# A fitted model's guesses for possibly hypothetical materials (not first-principles results)

Within ML-r²SCAN+rVV10, the dilute limit of Rh doping in Bi [R-3m] is found to have a dissolution energy from the elemental solute of 1.18 eV.

Al$_{4}$ZnNiO$_{10}$ [C2] was studied in ML-HSE06, where its ion-clamped dielectric constant equals 4.33.